# Predictions of a model fitted to DFT (not first-principles results)

[ML-r²SCAN] Ba₄Sr₂Pt₉O₂₄ (space group R3̄m): zero point energy = 64.6 meV/atom
[ML-r²SCAN] La₃Ga₂Al₃ (space group P6₃/mmc): lowest plasma frequency = 2.27 eV
[ML-r²SCAN] ScCoCuGe2 (space group I-4m2): sunlight absorbed by an opaque piece = 46.3 %
[ML-r2SCAN+U] TiAlPbO₅ (space group P1̄): density = 6.19 g/cm³
[ML-r²SCAN] YbRhH₃ (space group Pm3̄m): resistivity times mean free path = 16.0 ×10⁻¹⁶ Ω m²
[ML-r²SCAN] TaCuPt6Se10 (space group I4mm): net moment = 0.000 μB/atom
[ML-r²SCAN] BaPdAuY (space group P6₃/m): plasmonic quality −ε1/ε2 at 633 nm = 0.26
[ML-r²SCAN] Ti₂CoTc₆Mo₆ (space group P6̄m2): Debye temperature = 440 K
[ML-r2SCAN+rVV10] Rb6MgTl2I10 (space group Pmn21): elastic constant (C12) = 7 GPa
[ML-r²SCAN] Mg₂Pd₃Si (space group Cmmm): interband ε2 (0.5 eV) = 78
[ML-r²SCAN] Y₅Ir₆Pd (space group Immm): least unscreened plasma energy over polarisations = 3.90 eV
[ML-r²SCAN] ZrIrPtNi (space group I4̄m2): least unscreened plasma energy over polarisations = 4.02 eV
[ML-r2SCAN+rVV10 shifted to the HSE06 gap] C₂₄H₁₆F₄Zr₂O₄ (space group P1̄): onset of direct absorption at 10 per μm = 3.85 eV
[ML-r²SCAN] Ca₄Zr₄Sc₂Mn₁₈Ir₃ (space group R3̄m): unscreened plasma energy of free electrons = 1.59 eV
[ML-HSE] Cu2HgGeSnS3 (space group Pmn21): predicted least direct gap = 1.06 eV
[ML-r²SCAN] CsSmS₂ (space group P6₃/mmc), at T = 300 K: isochoric heat capacity = 1.30 MJ/(m³ K)